Output of a DFT surrogate for real and hypothetical materials:

AgTaO$_{3}$/SrTiO$_{3}$ heterostructure, pseudomorphic on K$_{0.5}$Ag$_{0.5}$TaO$_{3}$(001) / an ML model of a dielectric-dependent hybrid + SOC (remark: this method failed a lab check) / electron barrier from the first layer into the second: -0.13 eV
magnesium zinc mercury selenide (MgZnHg$_{2}$Se$_{4}$) (space group P$\bar{3}$), at a temperature of 300 K / ML-r²SCAN / isotopically pure lattice thermal conductivity: 0.72 W/(m K)
cesium silver lead bromide (Cs$_{3}$AgPb$_{2}$Br$_{9}$) (space group P$\bar{3}$m1) / ML-r2SCAN+rVV10 / energy of formation: -1.33 eV/atom
Al$_{x}$Ga$_{1-x}$As (x = 0.25)/GaAs heterostructure, pseudomorphic on AlAs(001) / ML-HSE06 + SOC (remark: this method failed a lab check) / hole barrier from the first layer into the second: -0.15 eV
MgS$_{1-x}$Se$_{x}$ (x = 0.5625)/In$_{x}$Ga$_{1-x}$As (x = 0.1875) heterostructure, pseudomorphic on Al$_{0.875}$Ga$_{0.125}$P(110) / ML-HSE06 + SOC (remark: this method failed a lab check) / hole barrier from the first layer into the second: -2.14 eV
Cs$_{3}$Zr$_{3}$Mn$_{2}$GeF$_{21}$ (space group P$\bar{1}$) / ML-r2SCAN+U / bulk modulus: 26.7 GPa
ScTi2Sb (space group P42/mmc), (112) surface / ML-r2SCAN+rVV10 / surface energy: 1.49 J/m2
C14H14Br2N4O4 (space group P21/c) / ML-r2SCAN+rVV10 / predicted band gap: 2.69 eV
nickel selenide (Ni$_{5}$Se$_{2}$) (space group C2/c), (021) surface plane / ML-r2SCAN+rVV10 / surface energy: 0.88 J/m2
a-Sb$_{3}$Ge$_{4}$Te$_{93}$ / ML-r2SCAN+rVV10 (remark: a learned potential made the glass) / density: 5.73 g/cm³
P63/mmc Ti2InN(0001) on P63/mmc TlInS2(0001) / ML-r2SCAN+rVV10 with HSE06 band edges (remark: this method failed a lab check) / electron barrier: 0.11 eV
strontium chromium sulfide (SrCr$_{2}$S$_{4}$) (space group P$\bar{1}$) / ML-r2SCAN+U and HSE06 / static permittivity: 11.6
IrPdBi$_{6}$ intermetallic (space group R$\bar{3}$), (0001) surface plane / ML-RPBE / adsorption energy of N by RPBE: 1.45 eV
RhTlPb (space group F-43m), (331) surface / ML-r2SCAN+rVV10 / surface energy: 0.85 J/m2
MnV2Se2S2 (space group C2/m) / ML-HSE06 / electronic permittivity: 10.5
Li4Si5O12 (space group P42/n), temperature: 300 / ML-r²SCAN / mean lattice thermal conductivity with one isotope of each element at 300 K by the Boltzmann equation in r2SCAN: 2.90 W/(m K)
CrFe$_{3}$Ru$_{4}$ intermetallic (space group P4/mmm) / ML-r2SCAN, from the Fermi surface / mean plasma frequency: 3.98 eV
Ca(001) on YAlO3(100) (orthorhombic perovskite structure) / ML-r2SCAN+rVV10 (remark: this method failed a lab check) / work of separation: 1.23 J/m²
sodium gold sulfide (NaAuS) (space group Ccc2), (010) surface plane / ML-r²SCAN / adsorption energy of H by r2SCAN: 1.04 eV
CdAlGeAs$_{3}$ (space group I$\bar{4}$) / ML-r2SCAN+rVV10 / mean electron mass: 0.081 m_e
NaTa$_{x}$Nb$_{1-x}$O$_{3}$ (x = 0.25)/KTa$_{x}$Nb$_{1-x}$O$_{3}$ (x = 0.5) heterostructure, pseudomorphic on PbSnO$_{3}$(001) / an ML model of a dielectric-dependent hybrid + SOC (remark: this method failed a lab check) / hole barrier from the first layer into the second: 0.09 eV
(001) Li$_{4}$OBr$_{2}$ surface (space group I4/mmm), from the bulk band edges / ML-r²SCAN / ionization energy: 6.25 eV
amorphous Se73In15Zn12 oxide / ML-r2SCAN+rVV10 (remark: a learned potential made the glass) / Young's modulus: 42.7 GPa
Ti$_{2}$AlC/CdTe(001) Schottky contact / ML-r²SCAN / interface energy: -0.21 J/m²